Properties predicted by machine learning for known or invented materials:

Compound  Space group  Case  Functional  Remark  Result
K3Rb3ScTe3F21  P3, #143  -  ML-r2SCAN  -  formation enthalpy -2.87 eV/atom
Ba8Pd  Fm-3m, #225  -  ML-r2SCAN  -  estimated E_gap 0.00 eV
Ni2Cu3Al  Cmmm, #65  -  ML-r2SCAN  -  bulk modulus 177 GPa
bilayer ZrSO3(H2O)  -  -  ML-r2SCAN+rVV10  this method failed a lab check  work of adhesion 0.427 J/m²
ZnBrCl  P21, #4  -  ML-r2SCAN+rVV10  -  effective mass of electrons 0.37 m_e
amorphous Pb47W38Se15 oxide  -  -  ML-r2SCAN  a learned potential made the glass  ε(0) 17.3
Nd3Nb4BiO16  P-1  -  ML-HSE06  4f levels left out  estimated E_gap 4.48 eV
Au3In on CdZnTe2(001)  -  -  ML-r2SCAN with HSE06 band edges  this method failed a lab check  n-SBH 0.67 eV
RuMo2Se4  P-1, #2  substitutional aluminum impurity at the selenium site  ML-r2SCAN with HSE06 band edges  further charges may be stable  acceptor ionization energy (−/0) 0.60 eV
P63/mmc Lu(10-10) on Pnnm RuSb2(101)  -  -  ML-r2SCAN+rVV10  this method failed a lab check  interfacial work of separation 3.30 J/m²
largely disordered LuNb deposited on Al2O3  -  -  ML-r2SCAN  a learned potential made the glass  work of separation W_sep without relaxation 4.42 J/m²
Hf4AlC2  P31m, #157  -  ML-r2SCAN  -  bulk resistivity at room temperature 33.4 μΩ-cm
PbB2Mn2Si4O14  C2, #5  -  ML-r2SCAN+U and HSE06  -  ε(0) 11.4
a-SiO2/(Al,Mg)O_x/a-HfO2 (Al:Mg = 50:50 in the interlayer)  -  -  ML-r2SCAN  a learned potential made the glass; this method failed a lab check; the HfO2 is largely crystalline  threshold voltage shift -0.129 V
Be5Zn7P8  P-4m2, #115  -  ML-r2SCAN  -  modulus of rigidity 50 GPa
Ag3PoCd2O6  C2/m, #12  -  ML-GW (G0W0 from HSE06)  -  estimated E_gap 0.43 eV
MgW5  C2/m  -  ML-r2SCAN  -  estimated E_gap 0.00 eV
ZnAl10O16  R3m  Li on Zn's site, in the growth that favours it most  ML-r2SCAN with HSE06 band edges  further charges may be stable  E_form (E_F at midgap) -0.07 eV
K4Hf3O7(O2)  P-42m, #111  -  ML-r2SCAN0  -  ε(0) 11.5
CdS1−xTex (x = 0.25)/AlAs1−xSbx (x = 0.75) interface on GaAs(001)  -  -  ML-HSE06 + spin-orbit coupling  this method failed a lab check  conduction-band offset (AlAs0.25Sb0.75 minus CdS0.75Te0.25) 0.64 eV
ordered ZnTe0.875S0.125  F-43m, #216  (100) surface  ML-r2SCAN  -  E_vac − E_VBM 5.36 eV
CsTaNiS3  P21/m, #11  (111) surface  ML-r2SCAN+rVV10  -  E_vac − E_F 3.37 eV
SnS(100) (Pnma) grown on AlGaN2(010) (Pmc21) [wurtzite (10-10)]  -  -  ML-r2SCAN+rVV10 with HSE06 band edges  -  valence-band offset (SnS minus AlGaN2) 1.81 eV
amorphous Ge0.54Y0.46O1.77  -  -  ML-r2SCAN with HSE06's shift  a learned potential made the glass; this method failed a lab check  estimated optical band gap E_g from the Tauc plot 4.85 eV